Output of a DFT surrogate for materials that may not exist.

| crystal | symmetry | theory | bulk modulus [GPa] |
|---|---|---|---|
| W₃Re₂B₄C₃ | R3m | ML-r²SCAN | 365 |
| RbMg₅CdAl₅Te₁₄ | P1 | ML-r²SCAN | 27 |